LaLuO₃–LaScO₃ heterointerface on KNbO₃(001) | an ML model of a dielectric-dependent hybrid with spin–orbit coupling (remark: this method failed a lab check) | conduction band offset (second layer relative to the first layer) -0.78 eV
orthorhombic GeSeS (Cmmm, orthorhombic), 300 K | ML-r2SCAN+rVV10 | lattice thermal conductivity without isotope scattering 6.1 W m-1 K-1
amorphous SiO2/HfO2 with an oxide layer of 50% In and 50% V | ML-DFT (r2SCAN) (remark: a learned potential made the glass; this method failed a lab check; the HfO2 is largely crystalline) | threshold voltage shift -0.144 V
tetragonal intermetallic Cu₅Pt₄Zn (P4/mmm, tetragonal) | ML-DFT (r2SCAN) | predicted band gap 0.00 eV
Ir(001) on Li2SiO3(100) (lithium metasilicate structure) | ML-r2SCAN+rVV10 with HSE06 band edges | Ec − EF at the interface 3.63 eV
a-Zr-Si-La-O-N (cation ratio Zr:Si:La = 49:43:8, N/(N+O) = 0.21) | ML-r2SCAN with HSE06's shift (remark: a learned potential made the glass; this method failed a lab check) | predicted Eg (Tauc) 4.09 eV
KNaAgPS4 (I-4), P vacancy | ML-hybrid DFT (HSE06) (remark: further charges may be stable) | (0/-) level relative to the valence band maximum 1.50 eV
Cu(001) deposited on MoB₂(011̄2) | ML-r2SCAN+rVV10 (remark: this method failed a lab check) | reversible work per unit area to separate the interface into two free surfaces 3.36 J/m^2
tetragonal Ni₂ZnSnS₄ (nickel zinc tin sulfide) (I4̄2m, tetragonal), neutral v_Ni defect, in the nickel-rich limit | ML-DFT (r2SCAN) | E_form 0.45 eV
rhombohedral BiTiNbO₆ (bismuth titanium niobium oxide) (R3m, rhombohedral) | ML-r2SCAN+U | predicted band gap 2.87 eV
BaGa2(P2O7)2 (Cc) | ML-DFT (r2SCAN) (remark: without LO-TO splitting) | highest optical phonon frequency at Γ 1240 cm⁻¹
Co(0001) on LiF(001) (rock salt structure) | ML-r2SCAN+rVV10 with HSE06 band edges | Ec − EF at the interface 6.43 eV